Surrogate-model predictions

Within ML-predicted HSE06, the Ta_Zr substitutional defect in the first coordination shell of the Be interstitial in monoclinic ZrO2 (space group P21/c) is found to have a binding energy when E_F lies at the conduction band's bottom of 0.48 eV. Substitutional Mn on the Ca site directly beside one F atom in an interstitial position in cubic CaF2 was studied in ML-HSE06 (remark: shallow levels aren't counted), where its transition level above valence band (+1/0) equals 2.12 eV.